Estimates, from a fitted model

For each compound: ML-estimated band-gap energy [eV]; ML-estimated volume per atom [Å³ per atom]
MoK2Se4, 1.76, 31.5
Rb6CuS2C2O6, 2.58, 21.7
Sc0.5In0.5N, 2.27, 11.87
SiCeCdAg2S6, 2.20, 22.0
Ag2CdZn3Al2S8, 3.01, 21.0
SnMgAs2 (space group I-42d), 1.12, 27.1
Sn2SbS1.39Se0.61I3, 1.56, 33.2
Ta3Sr2RbO10, 3.76, 14.51
SrBrCl, 6.66, 28.6
SrB2Se4, 2.89, 22.7
InSm3O6, 4.34, 15.04
NiO0.1S0.9, 0.58, 13.77
BaAg2Ge0.25Pb0.75S4, 1.64, 25.0
K3Li(MoO4)2, 4.55, 16.86
HgRb2Br2Cl2, 3.34, 34.5
Bi3.84Sc0.16Si3O12, 4.39, 14.29
Rb1.56Ni0.5Ti7.5O16, 2.61, 12.35
Cu3V2Se8, 0.76, 22.3
Si6Cl9.8Br0.2O7, 7.13, 23.0
OS, 3.51, 19.49
Ti0.73Ge0.27O2, 3.17, 10.56
BiIn2NaO5, 2.99, 13.48
Cs2SnI4.84Cl1.16, 1.54, 41.9
Ba2C3, 2.44, 23.8
Li2.7Mg0.3O, 4.03, 11.44
Ba5GeF6O4, 5.36, 18.32
Y3AlS6, 3.09, 22.5
CsV0.02InP1.98O7, 4.50, 15.31
KTa3(SeO6)2, 3.98, 14.94
Rb0.4Cs0.6LaTa2O7 (space group P4/mmm), 3.83, 15.34
Ni2BiAsO6, 2.80, 12.25
Cl2N, 3.69, 23.9